Within ML-r²SCAN, NbIr6Zn5 (Cmmm) is found to have an estimated energy band gap of 0.0 eV.